Machine-learning estimates for real and hypothetical materials (not simulated directly)

We ran ML-r2SCAN+rVV10 on tetragonal K$_2$SnI$_2$F$_4$ (I4/mmm) and found that its effective mass of holes is 1.62 m0. We ran ML-DFT (r2SCAN) on orthorhombic Ra$_3$O$_2$(SeO$_4$) (Cmc2$_1$) and found that its heat of formation is -2.10 eV/atom. When tetragonal Ca$_5$CuGa$_4$ (P4/mmm) is calculated with ML-DFT (r2SCAN), the free-carrier plasma frequency is 5.77 eV. We ran ML-hybrid DFT (HSE06) on the hexagonal ZnS (10-10) surface (P6$_3$mc) (from the bulk band edges) and found that its IP is 6.88 eV. We ran ML-r2SCAN with HSE06 band edges on Ti on Mg's site in MgS (R3m) (in the growth that favours it most) (remark: further charges may be stable) and found that its defect formation enthalpy with the Fermi energy at midgap is 0.87 eV. We ran ML-r2SCAN+rVV10 with HSE06 band edges on Cmc21 Si2N2O(010) on F-43m AlP(110) and found that its VBM of Si$_2$N$_2$O relative to AlP is -1.22 eV. When the orthorhombic InNiAl$_4$ (201) surface (Pmma) is calculated with ML-RPBE, the RPBE adsorption energy of N is -0.70 eV. When LaMg (100)/B$_4$C (010) is calculated with ML-r2SCAN+rVV10 (remark: this method failed a lab check), the work of separation is 3.75 J/m². We ran ML-DFT (r2SCAN) on the tetragonal La$_{21}$TaNi$_6$Ag$_2$ (211) surface (P4/mbm) and found that its workfunction is 2.80 eV. We ran an ML model of an optimally tuned hybrid with spin-orbit coupling on orthorhombic Rb$_4$Ag$_2$Te$_3$Pd$_3$S$_3$ (Imm2) and found that its estimated bandgap energy is 1.45 eV. We ran ML-r2SCAN+rVV10 on tetragonal CuCd$_2$GaTe$_4$ (I-42m) (T/K = 300) and found that its monoisotopic lattice thermal conductivity is 4.3 W/m·K. When glassy Si₀.₅₅Ta₀.₄Y₀.₀₅O₁.₉₂N₀.₁₇ is calculated with an ML model of a learned potential, the mass density ρ$_m$ is 4.42 g/cm3. We ran ML-r2SCAN+U on tetragonal PbTaMnO$_6$ (P4$_2$nm) and found that its effective mass of electrons is 1.25 m0. We ran ML-r2SCAN+rVV10 on P-4m2 AlInAs2(001) [zincblende (100)] on P4/nmm ZrSiSe(001) (remark: this method failed a lab check) and found that its work of separation is 0.43 J/m². When the interface between a-LaO$_2$ and InGaSb$_2$ is calculated with ML-r2SCAN with hybrid band edges (remark: a learned potential made the glass; this method failed a lab check), the CBM of LaO$_2$ relative to InGaSb$_2$ is 3.02 eV. We ran ML-r2SCAN+rVV10 on the point defect $\mathrm{V_{Sn}}$[0] in rhombohedral Sn$_3$O$_4$ (R-3m) (in the tin-rich limit) and found that its E$_f$ is 3.38 eV.